Properties predicted by machine learning for materials that may not exist (not simulated directly).

When GeSiSe glass (atomic ratio Ge:Si:Se = 57:21:22) is calculated with ML-r2SCAN (remark: a learned potential made the glass), the static dielectric constant is 17.9. We ran ML-r2SCAN on Sn–In–Ga–O glass (19.8 at.% Sn, 9 at.% In, 7.2 at.% Ga and 64 at.% O) (remark: a learned potential made the glass) and found that its static dielectric constant is 14.5. We ran ML-r2SCAN on amorphous Zn84In11Sc5 oxide (remark: a learned potential made the glass) and found that its static dielectric constant is 13.1. We ran ML-r2SCAN on Zn–Ge–Ga–O glass (22.4 at.% Zn, 14.9 at.% Ge, 4.1 at.% Ga and 58.5 at.% O) (remark: a learned potential made the glass) and found that its static dielectric constant is 10.9.